Estimates, from a fitted model

The room-temperature ML-estimated band gap in MnTi₁.₈Ru₀.₂O₆ is 2.10 eV.

The room-temperature ML-estimated band gap in Ge2HgNa2Se6 is 2.08 eV.

The room-temperature ML-estimated band gap in CoCa₀.₆₆S₁.₃₄O₄ is 4.16 eV.

The room-temperature ML-estimated band gap in Cs₂AgBiI₅.₃₃Br₀.₆₇ is 1.91 eV.

The room-temperature ML-estimated band gap in BeSnH5Br3N2 is 2.86 eV.

The room-temperature ML-estimated band gap in Fe₂SiO₁.₆Se₂.₄ (space group Pnma, no. 62) is 0.95 eV.

The room-temperature ML-estimated band gap in NaSnAsSe₄ is 1.65 eV.

The room-temperature ML-estimated band gap in Al₀.₀₃Ga₀.₉₇P is 2.15 eV.

The room-temperature ML-estimated band gap in Al₆Se₇ is 2.47 eV.

The room-temperature ML-estimated band gap in Y₀.₀₂Cd₀.₉₈O is 2.59 eV.

The room-temperature ML-estimated band gap in KBiS₀.₇Te₁.₃ is 0.85 eV.

The room-temperature ML-estimated band gap in MnS₉ is 2.62 eV.

The room-temperature ML-estimated band gap in Y₀.₉₈Fe₀.₀₂F₃ is 6.66 eV.

The room-temperature ML-estimated band gap in Sr₂Ni₀.₃₃Zn₀.₆₇TeO₆ is 3.59 eV.

The room-temperature ML-estimated band gap in P₀.₉As₀.₁ is 0.36 eV.

The room-temperature ML-estimated band gap in Na₂Cd₃S₄ is 2.30 eV.